compound & symmetry & functional & free-carrier plasma frequency [eV] \\
\hline
Mn₆Ga₁₈Ag₃As₉Ir₂ & Cmc2₁, #36 & ML-r2SCAN & 1.59 \\
Sc₄PPo₃ & I4/mmm, #139 & ML-r2SCAN & 3.04 \\
HfNb₂Ru₅Pt₄ & I4/mmm, #139 & ML-r2SCAN & 4.52 \\
SrCo₂Zn₉ & P6/mmm, #191 & ML-r2SCAN & 2.93 \\